Properties predicted by machine learning for real and hypothetical materials (not simulated directly).

[ML-r²SCAN] Hf4Zr5Ta5Ti6O5 (Cmcm): hyperbolic window width = 0.000 eV
[ML-r²SCAN] barium nickel zinc carbide (Ba2NiZnC) (P4/mmm): hyperbolic window width = 0.000 eV
[ML-r²SCAN] Al6Rh5 intermetallic (P-31m): hyperbolic window width = 0.000 eV
[ML-r²SCAN] SrRuIn intermetallic (Pnma): hyperbolic window width = 0.000 eV
[ML-r²SCAN] Ce3Al intermetallic (P63/mmc): hyperbolic window width = 0.000 eV
[ML-r²SCAN] Sc4Ru5Ga intermetallic (P4/mmm): hyperbolic window width = 0.000 eV
[ML-r²SCAN] LaY3In3MoPd14 (P-31c): hyperbolic window width = 0.000 eV
[ML-r²SCAN] Mg5Fe intermetallic (P4/mmm): hyperbolic window width = 0.000 eV
[ML-r²SCAN] SrCaAg2In4 intermetallic (Amm2): hyperbolic window width = 0.000 eV
[ML-r²SCAN] Sr3Pd3Sn intermetallic (Cmcm): hyperbolic window width = 0.000 eV
[ML-r²SCAN] Pt3Hf4 (C2/m): hyperbolic window width = 0.000 eV
[ML-r²SCAN] Y5Zr5Bi3Sb3As2 (P63/mcm): hyperbolic window width = 0.000 eV
[ML-r²SCAN] CrMnPd14 intermetallic (P4/mmm): hyperbolic window width = 0.000 eV
[ML-r²SCAN] Y6Mn6Fe5Ru9 intermetallic (P6/mmm): hyperbolic window width = 0.000 eV
[ML-r²SCAN] RuNi2Pt2 intermetallic (R-3m): hyperbolic window width = 0.000 eV
[ML-r²SCAN] tantalum gold sulfide (Ta14AuS2) (R-3): hyperbolic window width = 0.000 eV
[ML-r²SCAN] CaPdPtSn2 (P4/nmm): hyperbolic window width = 0.000 eV
[ML-r2SCAN+rVV10] Mg2Sb5AsPb (P-62m): hyperbolic window width = 0.000 eV
[ML-r²SCAN] Nb4VGa3 intermetallic (I4/mcm): hyperbolic window width = 0.000 eV
[ML-r²SCAN] niobium potassium germanide (Nb4KGe) (P4/mcc): hyperbolic window width = 0.000 eV
[ML-r²SCAN] scandium aluminum antimonide (Sc5Al2Sb) (I4/mcm): hyperbolic window width = 0.000 eV
[ML-r²SCAN] Ba8Ca7LaAu4 intermetallic (C2/m): hyperbolic window width = 0.000 eV
[ML-r²SCAN] Zn2VIn (P4/mmm): hyperbolic window width = 0.000 eV
[ML-r²SCAN] Mg2Zn2Ga3 intermetallic (C2/m): hyperbolic window width = 0.000 eV